Surrogate-model predictions

Q: What does ML-predicted r2SCAN+rVV10 give for Mo$_{3}$B$_{2}$ (110) with a CuMnAs (100) overlayer?
A: The work of separation (WoS) is 3.66 J m⁻².

Task: estimate the ML-predicted r2SCAN+rVV10 result for Pd$_{2}$Ge (11$\bar{2}$1) with a FeNi (001) overlayer.
Answer: work of separation (WoS) 3.36 J m⁻²